Estimates, from a fitted model

# ML-estimated lattice constant c [ångströms]; ML-estimated incompressibility [GPa]; ML-estimated highest zone-center phonon frequency [wavenumbers]
ZrAsRh [P-62m]: 3.851 170 270
hexagonal ZnLu6Te2 [P-62m, No. 189]: 5.70 63 180
Mg4PtO6 [R-3c]: 11.82 160 680
rhombohedral GeAsTe3 [R-3, No. 148]: 22.76 34 290
Dy3Cu9(OH)19Br8 [R-3]: 8.66 43 2700
tetragonal Al0.96In0.04Si2Yb2 [P4/mbm, No. 127]: 4.754 80 390
trigonal LaAg3As2 [P-3m1, No. 164]: 6.54 77 180
tetragonal NiLa2BaS5 [I4/mcm, No. 140]: 12.97 60 380
Zr5Si3P [P63/mcm]: 5.82 140 420
hexagonal AlCo4Ho [P6/mmm, No. 191]: 3.883 140 350
hexagonal Zn1.6513Ba0.0337In2.21S5 [P63mc, No. 186]: 25.22 56 390
CsMoO6 [P-4c2]: 8.43 20 1100
trigonal Pt3As [P-3c1, No. 165]: 6.96 210 230
hexagonal EuMn2 [P6/mmm, No. 191]: 5.57 50 230
tetragonal BiClO3Te [P4/nmm, No. 129]: 8.93 45 670
hexagonal RhKBr4 [P-6, No. 174]: 9.12 15 260
hexagonal CaZr2 [P63/mmc, No. 194]: 10.92 54 210
rhombohedral W6YO8 [R-3, No. 148]: 11.29 190 700
tetragonal Fe0.97Sb1.99P0.002As0.018O4 [P42/mbc, No. 135]: 6.06 48 730
rhombohedral GaMgLuO4 [R-3m, No. 166]: 25.56 160 700
Rb2H6IrO6 [R-3]: 7.97 28 2900
ZnCuS4 [P4/nbm]: 7.66 76 470
hexagonal In1.52Al0.38Ge6S6 [P63/m, No. 176]: 10.72 31 420
tetragonal Ir3NiEu [I4mm, No. 107]: 7.88 180 240